Properties predicted by machine learning for possibly hypothetical materials (not simulated directly).

formula & symmetry & case & theory & remark & result \\
\hline
Pt$_{3}$Cr/a-ZrO$_{2}$ stack & - & - & ML-r²SCAN & a learned potential made the glass & unrelaxed work of separation 2.10 J/m² \\
CMnO3 & P-31m & (20-21) surface & ML-r²SCAN & - & ionization potential 5.48 eV \\
Y2Pd3ZnSn4 & P-4m2 & - & ML-r²SCAN & - & estimated band gap 0.00 eV \\
Si$_{0.47}$Ta$_{0.42}$Ti$_{0.11}$O$_{2.21}$ glass & - & - & ML-r²SCAN & a learned potential made the glass & estimated gap with tail states 3.62 eV \\